Estimated by a model fitted to DFT

## HoHg(111)/PdHg(110) stack
ML-estimated r2SCAN+rVV10 results
W_sep: 2.5 J m⁻²

## Lu2Si2O7(110)/K2PtCl4(111) stack
ML-estimated r2SCAN+rVV10 results
W_sep: 0.4 J m⁻²

## SrSb2O6(10-12)/KF(100) stack
ML-estimated r2SCAN+rVV10 results
W_sep: 0.6 J m⁻²

## P63/mcm Hf5Ge3(10-10) on P6/mmm TiB2(0001)
ML-estimated r2SCAN+rVV10 results
W_sep: 5.7 J m⁻²

## Pm-3n Nb3Au(110) on I23 Bi12GeO20(110)
ML-estimated r2SCAN+rVV10 results
remark: this method failed a lab check: work of separation
W_sep: 3.4 J m⁻²

## MnPt(101)/PbTe(100) stack
ML-estimated r2SCAN+rVV10 results
remark: this method failed a lab check: work of separation
W_sep: 1.4 J m⁻²

## V2GaC(0001)/CdCl2(0001) stack
ML-estimated r2SCAN+rVV10 results
remark: this method failed a lab check: work of separation
W_sep: 1.5 J m⁻²

## ZrC(100)/XeIF7(001) stack
ML-estimated r2SCAN+rVV10 results
remark: this method failed a lab check: work of separation
W_sep: 0.6 J m⁻²

## Pd(111)/MgCl2(0001) stack
ML-estimated r2SCAN+rVV10 results
remark: this method failed a lab check: work of separation
W_sep: 0.4 J m⁻²

## Na(110)/SrSnO3(010) stack
ML-estimated r2SCAN+rVV10 results
remark: this method failed a lab check: work of separation
W_sep: 1.9 J m⁻²

## InTe(111)/cubic ZnS(110) stack
ML-estimated r2SCAN+rVV10 results
remark: this method failed a lab check: work of separation
W_sep: 0.5 J m⁻²

## P63/mmc Ru(10-11) on Pm-3m FeCo(110)
ML-estimated r2SCAN+rVV10 results
W_sep: 5 J m⁻²

## Pm-3m ErMg(110) on Pnma ZrPtGe(001)
ML-estimated r2SCAN+rVV10 results
W_sep: 3.3 J m⁻²

## Ru(10-11)/Zn(0001) stack
ML-estimated r2SCAN+rVV10 results
W_sep: 3.8 J m⁻²

## NiAl(110)/Sr4As2O(001) stack
ML-estimated r2SCAN+rVV10 results
remark: this method failed a lab check: work of separation
W_sep: 1 J m⁻²

## Nb3Ge(110)/Ti2AlC(0001) stack
ML-estimated r2SCAN+rVV10 results
W_sep: 4.1 J m⁻²

## Hf3AlN(010)/RbCaF3(110) stack
ML-estimated r2SCAN+rVV10 results
remark: this method failed a lab check: work of separation
W_sep: 1.1 J m⁻²

## C2/m Ga2O3(100) on Pbca PdSe2(001)
ML-estimated r2SCAN+rVV10 results
W_sep: 0.5 J m⁻²

## WSi2(101)/PdP2O6(010) stack
ML-estimated r2SCAN+rVV10 results
remark: this method failed a lab check: work of separation
W_sep: 1.1 J m⁻²

## Fm-3m PaN(111) on Fm-3m Na2Te(111)
ML-estimated r2SCAN+rVV10 results
remark: this method failed a lab check: work of separation
W_sep: 0.6 J m⁻²

## KTbS2(0001)/CaZn2P2(0001) stack
ML-estimated r2SCAN+rVV10 results
W_sep: 0.3 J m⁻²

## FeNi3(100)/BaTiF6(11-20) stack
ML-estimated r2SCAN+rVV10 results
remark: this method failed a lab check: work of separation
W_sep: 0.7 J m⁻²

## Fm-3m Co2FeAl(111) on P63/mmc Ti(0001)
ML-estimated r2SCAN+rVV10 results
W_sep: 5.3 J m⁻²

## HoTe(100)/Mo5Si3(100) stack
ML-estimated r2SCAN+rVV10 results
W_sep: 2.2 J m⁻²

## Mo3Si(110)/TiSi2(021) (Cmcm) stack
ML-estimated r2SCAN+rVV10 results
W_sep: 4.6 J m⁻²

## Cmcm Y3Ge4(001) on P21/m ZrTe3(10-1)
ML-estimated r2SCAN+rVV10 results
W_sep: 1.5 J m⁻²

## HoHg(100)/Sb2Te(0001) stack
ML-estimated r2SCAN+rVV10 results
W_sep: 2.3 J m⁻²

## Pm(0001)/Cu2ZnSiS4(010) stack
ML-estimated r2SCAN+rVV10 results
remark: this method failed a lab check: work of separation
W_sep: 1.9 J m⁻²

## Mg(10-10)/Ta2C(0001) stack
ML-estimated r2SCAN+rVV10 results
W_sep: 3.2 J m⁻²

## LaNi2(100)/LiPb(10-11) stack
ML-estimated r2SCAN+rVV10 results
W_sep: 1.9 J m⁻²

## SrWO4(001)/SrTiN2(001) stack
ML-estimated r2SCAN+rVV10 results
W_sep: 0.8 J m⁻²

## Cr3Si(100)/InBi(001) stack
ML-estimated r2SCAN+rVV10 results
W_sep: 1.9 J m⁻²